- a-Si0.71Sb0.25Ge0.04: ML-r2SCAN with HSE06's shift (remark: a learned potential made the glass; this method failed a lab check) estimated optical band gap (Tauc) 0.9 eV
- a-La0.62Al0.23Si0.15O1.58: ML-r2SCAN with HSE06's shift (remark: a learned potential made the glass; this method failed a lab check) estimated optical band gap (Tauc) 5.6 eV
- a-Hf0.34Al0.32Ta0.3Ge0.04O1.99: ML-r2SCAN with HSE06's shift (remark: a learned potential made the glass; this method failed a lab check) estimated optical band gap (Tauc) 5.0 eV
- a-Al0.69Si0.13Y0.12Zr0.06O1.59: ML-r2SCAN with HSE06's shift (remark: a learned potential made the glass; this method failed a lab check) estimated optical band gap (Tauc) 5.8 eV
- amorphous B57K31Ni12 oxide: ML-r2SCAN with HSE06's shift (remark: a learned potential made the glass; this method failed a lab check) estimated optical band gap (Tauc) 5.1 eV
- amorphous La49Nb36Bi15 oxide: ML-r2SCAN with HSE06's shift (remark: a learned potential made the glass; this method failed a lab check) estimated optical band gap (Tauc) 4.2 eV
- amorphous sodium tin oxynitride (Na0.95Sn0.05O0.37N0.137): ML-r2SCAN with HSE06's shift (remark: a learned potential made the glass; this method failed a lab check) estimated optical band gap (Tauc) 2.2 eV
- a-Al0.65P0.18Ge0.17O1.77: ML-r2SCAN with HSE06's shift (remark: a learned potential made the glass; this method failed a lab check) estimated optical band gap (Tauc) 5.3 eV
- a-Hf0.59La0.25Ti0.16O1.88: ML-r2SCAN with HSE06's shift (remark: a learned potential made the glass; this method failed a lab check) estimated optical band gap (Tauc) 4.5 eV
- a-Hf0.75Zn0.25O1.75: ML-r2SCAN with HSE06's shift (remark: a learned potential made the glass; this method failed a lab check) estimated optical band gap (Tauc) 5.1 eV
- a-AlLaOx (Al:La = 96:4): ML-r2SCAN with HSE06's shift (remark: a learned potential made the glass; this method failed a lab check) estimated optical band gap (Tauc) 6.1 eV
- amorphous Nb54Ga34W12 oxide: ML-r2SCAN with HSE06's shift (remark: a learned potential made the glass; this method failed a lab check) estimated optical band gap (Tauc) 4.2 eV